Rough figures, taken from calculations and perturbed at random.

Note on Na (interstitial) at the boundary between the GaP layer and the underlying Si(001) (1.69×10¹⁴ per cm²): dopant energy difference (GaP interior minus Si interior) with approximate r2SCAN is 0.3 eV.
Property: pairing energy for neutral defects (positive = bound); system: the Cd_Ga–Sn_Ga center in wurtzite GaN (#186); approximate HSE06 value: about 3.15 eV.
Note on substitutional Sn on Ge or Si sites at the Si0.5Ge0.5/Si(110) interface (1.19×10¹⁴ per cm²) (remark: the alloy is an ordered stand-in): energy change on moving the impurity from the main interface site to a lattice site in the fifth silicon atomic layer with approximate r2SCAN is about 0.03 eV.
In this work, the segregation energy per point defect for a Σ7(123) grain boundary in Cu with S in hole 3 and C for its tight atom, in a 2-fold cell at the approximate r2SCAN level is about -0.72 eV.
For the pairing energy for (S_O–Vac_Si)[−4] from S_O[0] + Vac_Si[−4] (positive = bound) for the S_O–Vac_Si center in α-quartz SiO2 (remark: S_O–v_Si(-4) may not be converged; v_Si(-4) may not be converged), the approximate r2SCAN value is 1.52 eV.
Note on the Al0.625In0.375P/GaP0.1875As0.8125 interface grown on Al0.8125Ga0.1875As(110): conduction band offset of GaAs0.8125P0.1875 with respect to In0.375Al0.625P with approximate HSE06 + SOC is 0.01 eV.
Here the shift of the VBO and CBO (In0.5Ga0.5As − InP) for Ga- or In-site Sc at the In0.5Ga0.5As-on-InP(001) interface (1.43×10¹⁴ per cm²) is given by approximate HSE06 as 0.01 eV.
